| formula | symmetry | method | cohesive energy [eV/atom] |
|---|---|---|---|
| tetragonal Ba4Zr2O | I4/mmm | ML-r2SCAN | 3.75 |
| monoclinic C4H12O3Sr | P21/c | ML-r2SCAN+rVV10 | 4.19 |
| triclinic KSc(CO3)2 | P-1 | ML-r2SCAN | 5.97 |
| tetragonal Sr2IrPt3Ge4 | P-4m2 | ML-r2SCAN | 5.17 |
| orthorhombic TiCu3O5 | Cmcm | ML-r2SCAN | 4.89 |
| Pd6Zn5S | Ima2 | ML-r2SCAN | 3.38 |
| tetragonal Rh2AgCd | P4/mmm | ML-r2SCAN | 3.63 |
| monoclinic MnPSe4 | C2/m | ML-r2SCAN+rVV10 | 3.34 |